YCrTeO6 in P-31c, (10-12) surface by ML-r2SCAN+U+rVV10 -> ionisation energy 5.51 eV
Cs2MoOCl5 in Cmcm, #63 by ML-r2SCAN+U+rVV10 -> mh* 14.0 m₀